These calculated values have been blurred a little, so none is exact

At the approximate HSE06 level, Ca on Y's site next to Hf on Y's site in C-type Y2O3 (remark: at or just beyond a band edge in HSE06) shows a transition level for -1/-2 relative to the VBM of 5.92 eV.

At the approximate HSE06 level, the nearest-neighbour pair of the Ge-on-Ga substitution and the N-on-O substitution in β-Ga2O3 in C2/m shows a binding energy with pair and constituents neutral of 2.61 eV.

According to approximate HSE06, vacancy-mediated Ge diffusion in SiC in F-43m (3C, on Si's site, paired with a vacancy of Si, charge -1, unpaired electrons: 3) (remark: If the spin changes on the way, to 1 unpaired electrons, the barrier in r2SCAN could be as low as 3.52 eV; If the spin changes on the way, to 1 unpaired electrons, the barrier in HSE06 could be as low as 3.47 eV) has an energy barrier for diffusion (excluding formation) (in all three dimensions) of 3.46 eV.

According to approximate HSE06, the C_O substitutional defect and W on the Hf sublattice side by side in monoclinic HfO2 (remark: C_O–W_Hf can rearrange into a lower defect) has a defect-pair binding energy for C_O(-2) + W_Hf(-1) → C_O–W_Hf(-3) of -0.2 eV.

According to approximate HSE06, the Al_In-N_O complex in cubic In2O3 (remark: the host may rearrange around Al_In–N_O(+4)) has a binding energy associated with Al_In(0) + N_O(+4) → Al_In–N_O(+4) of 1.17 eV.

At the approximate HSE06 level, nitrogen on the oxygen site next to a hydrogen atom at an interstitial site in alpha-Al2O3 in R-3c shows a neutral complex dissociation energy of 5.37 eV.

According to approximate HSE06, the nearest-neighbour pair of the Sb_Si substitutional defect and P on the Si sublattice in diamond cubic Si has a reaction energy gain for P_Si(+1) + Sb_Si(+1) → P_Si–Sb_Si(+2) of -0.85 eV.

According to approximate HSE06, the Cd_Ga-F_N complex in alpha-GaN has a thermodynamic charge transition level (+1/-1) from the valence band of 2.95 eV.